crystal	method	interface dipole [eV]
Fm-3m K2PdCl6(100) on R-3c PrAlO3(10-14)	ML-r2SCAN+rVV10	-1.27